{"compound": "FeCrNbZrPO₁₀", "space_group": "P2₁", "method": "ML-r2SCAN+U and HSE06", "intensity of the strongest IR band [km/mol]": 1964}
{"compound": "Au₇NiB₃", "space_group": "Cm", "method": "ML-DFT-r2SCAN", "imaginary part of the dielectric constant at a wavelength of 633 nm": 17.2}